Approximate values from a learned model for materials that may not exist

Task: estimate the ML-r²SCAN+rVV10 result for tetragonal Ba4As2O(001) on top of rhombohedral RbDyO2(10-14) (remark: this method failed a lab check).
Answer: work of separation 0.6 J/m²

Q: What does ML-r²SCAN+rVV10 give for rhombohedral Rb4LiTl3Br8 (space group R-3m)?
A: The predicted band gap is 3.7 eV.

Q: What does ML-r²SCAN+rVV10 with HSE06 band edges give for the Ti(0001)/AlF3(10−10) interface?
A: The electron barrier is 3.3 eV.

Q: What does ML-r²SCAN with HSE06 band edges give for a Cl-for-O substitution (Cl_O) in orthorhombic Ca2TiO4 (space group Pbam) (remark: further charges may be stable)?
A: The transition level above valence band (+1/0) is 3.8 eV.